Machine-learning estimates, not calculations

With estimated r²SCAN+rVV10, we obtain for tetragonal HfO2 (001) deposited on Au2O3 (010) a work of separation of 2.35 J/m². With estimated r²SCAN+rVV10, we obtain for Ag2O (110) deposited on K2PtCl6 (110) a work of separation of 0.61 J/m². With estimated r²SCAN+rVV10, we obtain for Li (110) deposited on BaCu2O2 (100) (remark: this method failed a lab check: work of separation) a work of separation of 1.4 J/m². With estimated r²SCAN+rVV10, we obtain for Li (110) deposited on MgBr2 (0001) (remark: this method failed a lab check: work of separation) a work of separation of 0.27 J/m².